# Neural-network predictions for known or invented materials (not first-principles results)

formula  space group  functional  plasma frequency [eV]
hexagonal Fe12BeTi6Hf3Ge8  P6/mmm, hexagonal  ML-DFT (r2SCAN)  1.49
rhombohedral AlPd8Mg3  R3m, rhombohedral  ML-DFT (r2SCAN)  4.46
tetragonal Bi2InZr4  I-42d, tetragonal  ML-DFT (r2SCAN)  1.85
orthorhombic Sn2NbTi3  Cmmm, orthorhombic  ML-DFT (r2SCAN)  2.54
Nb2Cu3Ir  Cmmm  ML-DFT (r2SCAN)  4.45
tetragonal Sn2AgSc  P4/mmm, tetragonal  ML-DFT (r2SCAN)  5.80
tetragonal Pd8Co2V5Ti17  P4/mmm, tetragonal  ML-DFT (r2SCAN)  2.53
orthorhombic Ir3W  Pmmn, orthorhombic  ML-DFT (r2SCAN)  4.57